Compound  Space group  System  Method  Remark  Result
monolayer SnSe on TiSe2  -  -  ML-r2SCAN+rVV10 with HSE06 band edges  this method failed a lab check  electron injection barrier 1.5 eV
Sm4As3Si5  P-6m2  -  ML-r²SCAN  -  E_f -0.9 eV/atom
Mo1 Os1 Te6  P-1  -  ML-optB86b-vdW  -  E_f -0.1 eV/atom
Ag2 Ge1 In1 Nb1 O7  Pmma  -  ML-r²SCAN  without LO-TO splitting  top zone-centre optical mode 829 cm⁻¹
TiN(001) deposited on SnO2(100) (rutile type)  -  -  ML-r2SCAN+rVV10 with HSE06 band edges  -  electron injection barrier -0.7 eV
K1 Ni2 Rb3 Sn2  Pm  -  ML-r²SCAN  -  effective mass of holes 2.4 mₑ
K3Np2O7  I4/mmm  (001) surface  ML-r²SCAN  -  VBM depth below vacuum 3.0 eV
B2 Bi1 Ga8 In1 O18  Pc  -  ML-r2SCANh  -  predicted band gap Eg 4.3 eV
Gd2 Mg2 O19 Pd2 Zr5  Fd-3m  -  ML-r2SCANh  -  E_f -3.0 eV/atom
Pm-3m ZrIr3(111) on P-4m2 InGaP2(100) [zincblende (110)]  -  -  ML-r2SCAN+rVV10 with HSE06 band edges  this method failed a lab check  electron injection barrier 0.7 eV
a-Si0.4Zr0.36Ta0.24O2.12  -  -  ML-r2SCAN+rVV10  a learned potential made the glass  density 4.7 g/cm^3
In0.75Ga0.25P/Hg0.25Cd0.75S0.4375Se0.5625 on a (001) InP substrate  -  -  ML-HSE06 + spin-orbit coupling  this method failed a lab check  valence band offset Ev(first layer) − Ev(second layer) 0.3 eV
Co1 Er1 Si2  Cmcm  neutral vacancy on the Si sublattice (VSi), Si-rich  ML-r²SCAN  -  ΔEf 2.1 eV
zincblende Sn0.5Si0.5  -  -  ML-HSE06, on the structure from r2SCAN+rVV10  -  high-frequency dielectric constant (HSE06) 13
Br8 Na2 Sr3  C2/m  -  ML-r2SCAN+rVV10  -  E_f -2.2 eV/atom
Sb8 Se14 W7  P3  -  ML-r²SCAN  -  bulk modulus B 33 GPa
MgGeP2(110)/SrF2(110) junction  -  -  ML-r2SCAN+rVV10 with HSE06 band edges  -  valence band offset Ev(film) − Ev(substrate) 5.5 eV
BaAl2O4 (barium monoaluminate)  P63  -  ML-r²SCAN  -  bulk modulus B 88 GPa
amorphous Al64Te36 oxynitride with 12% N  -  -  ML-r²SCAN  a learned potential made the glass  ΔE_form -2.3 eV/atom
amorphous Hf53Fe35Ta12 oxide  -  -  ML-r2SCAN with HSE06's shift  a learned potential made the glass; this method failed a lab check  predicted Tauc optical gap 4.3 eV
(0001) Hf1 Sc3 surface  P63/mmc  -  an ML model of the study of adsorption in HSE06+D4 (starting from r2SCAN's structures)  -  energy of adsorption of OH from the D4-corrected HSE06 hybrid functional -2.9 eV
Ti2CuSi2Mo2Pd13  P63/mmc  (11-21) surface  ML-r2SCAN+rVV10  -  work function φ 4.9 eV
As4 Cu3 Y2  Cmcm  -  ML-r2SCAN+rVV10  -  E_f -0.8 eV/atom
Co8Si5Ta71Zr16 amorphous alloy  -  -  ML-r²SCAN  a learned potential made the glass; the modulus is about 15% above a fully relaxed glass's  elastic modulus (E) 126 GPa
(110) In1 S2 Ta4 surface  I4/mmm  -  ML-r²SCAN  -  surface energy σ 0.9 J m-2
a-ZrO2 with a Zr3Cu metal gate, with 4.5 O/nm² at the interface  -  -  ML-r²SCAN  a learned potential made the glass  unrelaxed work of adhesion 3.9 J m-2
N4 Ni3 O15 Ti1  P-1  -  ML-HSE  -  electronic part of the relative permittivity (εel) 3.2
MgBr2(0001)/Ge(110) interface  -  -  ML-r2SCAN+rVV10  this method failed a lab check  ideal work of separation 0.2 J m-2
Al1 Ba1 Mg2 Ru4  I4mm  -  ML-r²SCAN  -  bare plasma frequency ωpl 3.0 eV
Nd2 O9 Si3  P63/mcm  -  ML-HSE  4f levels left out  predicted band gap Eg 6.0 eV
Ga1 In3 Y5  P63/mcm  -  ML-r²SCAN  -  rigidity modulus 37 GPa
(11-1) Cs3 Li2 Mg1 P1 S1 Se1 surface  P21/m  from the bulk band edges  ML-r2SCAN+rVV10  -  VBM depth below vacuum 2.5 eV